{"formula": "CaAgBiSe3", "sg": "P21/m, no. 11", "xc": "ML-HSE", "predicted energy gap [eV]": 1.6}
{"formula": "glassy Te45S32Ge23", "xc": "ML-r2SCAN+rVV10", "remark": "a learned potential made the glass", "E-modulus [GPa]": 18}
{"formula": "Li6TeS2", "sg": "I4/mmm, no. 139", "xc": "ML-HSE", "predicted energy gap [eV]": 3.2}
{"formula": "SrSiN2", "sg": "P21/c, no. 14", "case": "Ca_{Sr} defect", "xc": "ML-HSE", "remark": "further charges may be stable", "(0/−) acceptor level above the valence band [eV]": 3.8}